compound & symmetry & case & functional & remark & result \\
\hline
Mn3Ag & No. 194 & Mn_Ag + Ag_Mn antisite pair, charge: 0 & ML-r2SCAN meta-GGA & - & formation energy of a pair of neighbouring anti-site defects 0.3 eV \\
Cmcm CsCuO(100) on Immm K2PtS2(011) & - & - & ML-r²SCAN+rVV10 with HSE06 band edges & - & VBO (CsCuO − K2PtS2) 0.2 eV \\
film of cubic PbSe(111) on orthorhombic LaOS(110) & - & - & ML-r²SCAN+rVV10 with HSE06 band edges & - & VBO (PbSe − LaOS) 0.3 eV \\
amorphous Al82Si18 oxynitride with 48% N & - & - & ML-r²SCAN+rVV10 & a learned potential made the glass & tensile modulus 196 GPa \\
NH4CdBr3 & No. 1 & - & ML-HSE06 hybrid DFT & - & estimated bandgap energy 4.0 eV \\
SiSe2 (silicon diselenide) & No. 72 & substitutional F impurity at the Se site (F_Se) & ML-r²SCAN+rVV10 with HSE06 band edges & further charges may be stable & (1+/0) CTL above the VBM 1.1 eV \\
RhO2 on a Ge(111) substrate & - & - & ML-r²SCAN with HSE06 band edges & this method failed a lab check & ΦBn 0.5 eV \\
LiAlTe2 (lithium aluminum telluride) & No. 115 & (001) surface plane & ML-r²SCAN+rVV10 & - & ionisation energy 4.1 eV \\
Ru5In6 & No. 71 & (114) surface plane & ML-RPBE & - & adsorption energy of CH3 calculated with the RPBE functional 0.8 eV \\
Ba16YGa7Nb8O48 & No. 225 & - & ML-HSE06 hybrid DFT & - & estimated bandgap energy 4.8 eV \\
Cd6Ga2N & No. 123 & - & ML-r2SCAN meta-GGA & - & G 19 GPa \\
Y2MnBBi & P2/c & (011) surface & ML-r²SCAN+rVV10 & - & E_vac − EF 3.4 eV \\
Cu(Re) alloy at 700 K & - & - & ML-r2SCAN meta-GGA & - & grain boundary segregation free energy -0.3 eV \\
BaLaAgSe2S & No. 63 & (010) surface plane, from the bulk band edges & ML-r²SCAN+rVV10 & - & ionisation energy 3.4 eV \\
monolayer MoSSe (Se side down) on As(0001) & - & - & ML-r²SCAN+rVV10 with HSE06 band edges & this method failed a lab check & ΦBn 0.7 eV \\
Au6Zn3Si5Te12 & R3 & - & ML-r2SCAN meta-GGA & - & G 19 GPa \\
NaCa2Be5P5 & C2/c & - & ML-r2SCAN meta-GGA & without LO-TO splitting & highest optical phonon frequency at Γ 623 1/cm \\
CH7N3O4S & P21/c & - & ML-r²SCAN+rVV10 & - & hole mass 13 mₑ \\
zinc indium tin oxide glass (Zn0.53In0.32Sn0.15O1.31) & - & - & ML-r²SCAN+rVV10 & a learned potential made the glass & energy of formation -1.7 eV atom⁻¹ \\
Zn–As–S glass (22 at.% Zn, 9 at.% As and 69 at.% S) & - & - & ML-r²SCAN with HSE06's shift & a learned potential made the glass; this method failed a lab check & estimated Tauc gap 2.3 eV \\
Ba3Sc2MoPt2O13 & No. 164 & - & ML-r2SCAN meta-GGA & - & hole mass 2.9 mₑ \\
Ba4GdAsO8 & No. 65 & - & ML-r2SCAN meta-GGA & - & hole mass 2.7 mₑ \\
KYCdCl6 & No. 163 & - & ML-r²SCAN+rVV10 & - & G 8 GPa \\
amorphous Ba0.7Si0.3O1.3 on 4H-SiC & - & - & ML-r²SCAN with hybrid band edges & a learned potential made the glass; this method failed a lab check & ΔEc (barrier for electrons) 0.8 eV \\
La5Zr4N10 & No. 139 & - & ML-r2SCAN meta-GGA & - & G 76 GPa \\
amorphous Sb13Si24Ge16Se47 & - & - & ML-r²SCAN with HSE06's shift & a learned potential made the glass; this method failed a lab check & estimated Tauc gap 1.2 eV \\
LaAgAuAl2 & No. 119 & - & ML-r2SCAN meta-GGA & - & G 36 GPa \\
Nb2Se on a CdZnTe2(110) substrate & - & - & ML-r2SCAN meta-GGA & - & interfacial energy 0.4 J/m2 \\
Sr2C3 & Fdd2 & - & ML-r2SCAN meta-GGA & - & hole mass 1.4 mₑ \\
Sr2Au3In4 & No. 189 & (11-21) surface plane & ML-r2SCAN meta-GGA & - & E_vac − EF 3.6 eV \\
La5Ga2Bi & I4/mcm & (001) surface & ML-r²SCAN+rVV10 & - & surface energy γ 0.8 J/m2 \\
Hf0.57Ti0.17Nb0.16Al0.1Ox glass & - & - & ML-r²SCAN+rVV10 & a learned potential made the glass & tensile modulus 134 GPa \\